Output of a DFT surrogate for real and hypothetical materials (not calculations)

ML-r2SCAN+U gives Ba4Mn3O10 in Cmce, #64 an elastic constant (C33) of 196 GPa.
ML-DFT (r2SCAN) gives Y8Sn3AsAu8 in Cm an elastic constant (C33) of 134 GPa.